Estimates, from a fitted model

# ML-estimated band gap [eV]; ML-estimated thermal conductivity [W/m·K]; ML-estimated linear thermal expansion coefficient [×10⁻⁶ K⁻¹]; ML-estimated Debye temperature Θ_D [kelvins]; ML-estimated enthalpy of formation ΔH_f [eV/atom]
CsAsO₃: 5.04 1.71 27.4 203 -1.8
Mg₀.₅Co₀.₅SiN₂: 3.16 11.5 6.2 769 -1.1
rhombohedral Cu₁.₇₁Na₀.₀₉S (space group R3̄m, rhombohedral): 1.55 0.87 20.0 259 -0.30
In₀.₈₅Al₀.₁₅Sb: 0.47 4.61 5.5 213 -0.17
NaSc(WO₄)₂: 4.15 3.05 9.6 369 -2.6
Al0.8In0.2I3: 3.07 0.61 27.4 103 -0.79
orthorhombic PrBiO₃ (space group Pnma, orthorhombic): 2.63 1.22 12.1 290 -2.5
Dy₂Se₃: 1.82 1.48 12.1 235 -2.1